ML-DFT (r2SCAN) predicts that triclinic WSi<sub>3</sub>P<sub>2</sub> [P1, No. 1] has an electronic dielectric constant of 16.8. ML-DFT (r2SCAN) predicts that triclinic MnLa<sub>4</sub>Te<sub>10</sub>O<sub>27</sub> [P-1, No. 2] has a r2SCAN-calculated ε<sub>inf</sub> of 4.17. ML-hybrid DFT (HSE06) gives monoclinic SnCo<sub>4</sub>H<sub>16</sub>B<sub>2</sub> [C2/m, No. 12] an electronic dielectric constant of 5.18. ML-hybrid DFT (HSE06) predicts that orthorhombic zinc sulfate [Cmcm, No. 63] has an electronic dielectric constant of 2.82. ML-DFT (r2SCAN) predicts that hexagonal AsH<sub>14</sub>C<sub>18</sub>OF<sub>7</sub> [P6<sub>3</sub>/mmc, No. 194] has a r2SCAN-calculated ε<sub>inf</sub> of 2.56. ML-DFT (r2SCAN) predicts that monoclinic RbUO<sub>6</sub>As [C2/c, No. 15] has an electronic dielectric constant of 2.96. ML-hybrid DFT (HSE06) predicts that triclinic Ni<sub>7</sub>Ba<sub>2</sub>F<sub>18</sub> [P-1, No. 2] has an electronic dielectric constant of 2.45. ML-r2SCANh gives orthorhombic NbTl<sub>2</sub>RbO<sub>4</sub> [Imm2, No. 44] an electronic dielectric constant of 3.68.